Neural-network predictions (not simulated directly).

[ML-r²SCAN+rVV10] CaCd2Te3 [I-4m2], neutral Te vacancy, Te-rich: formation energy = 2.79 eV